These calculated values have been blurred a little, so none is exact

[approximate HSE] monoclinic ZrO2 (space group P21/c), Sc on Zr's site next to interstitial F (remark: Sc_Zr–F_i(0) can rearrange into a lower defect; the host may rearrange around Sc_Zr–F_i(0); Sc_Zr–F_i can rearrange into a lower defect): (0/2-) defect level below the bottom of the conduction band = 4.14 eV
[approximate HSE] α-alumina (space group R-3c), C-for-O substitution neighboring a Hf-for-Al substitution: (3+/2+) defect level below the bottom of the conduction band = 5.72 eV